A fitted model's guesses for real and hypothetical materials (not calculations):

When S5V2 (Cc, monoclinic) is calculated with ML-r2SCAN, the shear modulus is 13.9 GPa.

We ran ML-r2SCAN on Ga3Nb8Rh20Zn (P4/mmm, tetragonal) and found that its shear modulus is 109 GPa.